Estimated by a model fitted to DFT

monoclinic HfO2 in P21/c, B_Hf-Ta_Hf complex
functional: surrogate HSE06
binding energy (positive if they attract) (B_Hf(-1) + Ta_Hf(0) → B_Hf–Ta_Hf(-1)): 0.32 eV

bixbyite In2O3, Cu_In-O_i complex
functional: ML-estimated HSE06
fixed-charge binding energy (q = +2): 1.12 eV

zinc-blende InP, nearest-neighbour configuration of a single Li atom replacing In and the C-on-In substitution
functional: ML-estimated HSE06
binding energy (positive if they attract) (C_In(+1) + Li_In(0) → C_In–Li_In(+1)): 0.75 eV

3C-SiC in F-43m, Al occupying one Si site next to one Re atom in place of a host Si atom
functional: estimated HSE06
remark: shallow levels aren't counted
+2/+1 level, VBM-referenced: 0.79 eV

monoclinic ZrO2, Cl on O's site next to interstitial N
functional: ML-predicted HSE06
stabilization energy of the pair in Cl_O(+1) + N_i(+2) → Cl_O–N_i(+3): -0.17 eV

hexagonal BN, Se on N's site next to interstitial Co
functional: ML-HSE06
remark: shallow levels aren't counted
+3/+2 charge-state transition energy above the VBM: 0.5 eV

Ge, interstitial Mn atoms in the +1 charge state, diamond-cubic
functional: ML-r2SCAN
diffusion barrier: 0.33 eV

α-Al2O3, mobile interstitial Lu in charge state +3
functional: ML-predicted r2SCAN
migration barrier: 4.08 eV

zinc-blende SiGe in F-43m, S_Si-V_Ge pair, an ordered alloy
functional: ML-HSE06
remark: shallow levels aren't counted
charge transition level (+1/0) below the conduction band minimum: 0.95 eV

wurtzite BeO in P63mc, nearest-neighbour configuration of the Cl_O substitutional defect and C at a site normally held by O
functional: surrogate HSE06
remark: shallow levels aren't counted
location of ε(+5/+4) above the valence band edge: 0.24 eV

HfZrO4 in Pc, 1NN complex of Cu occupying one Hf site with Fe on the Zr sublattice, an ordered alloy
functional: ML-predicted HSE06
remark: shallow levels aren't counted
transition level above valence band (0/-1): 1.05 eV

Si3N4, interstitially diffusing Au in the 0 charge state, β-phase
functional: estimated r2SCAN
migration enthalpy: 0.25 eV

w-AlN, sulfur substituting for nitrogen paired with substitutional selenium on the nitrogen sublattice
functional: ML-estimated HSE06
remark: shallow levels aren't counted
transition level above valence band (+2/+1): 4.75 eV

YOF in R-3m, B migration by the interstitial mechanism, rhombohedral, charge +1
functional: ML-r2SCAN
migration enthalpy: 1.04 eV

wurtzite GaN, Sr at a site normally held by Ga and Mn occupying one Ga site side by side
functional: ML-predicted HSE06
remark: shallow levels aren't counted
thermodynamic +1/0 level above the valence band: 0.85 eV

Sc2O3, Hf(i) in the +4 charge state, bixbyite
functional: ML-predicted r2SCAN
rate-limiting migration barrier: 2.28 eV